compound  space group  method  total magnetic moment per atom [μ_B/atom]
Cr5Ge3  Fdd2  ML-PBEsol  0.001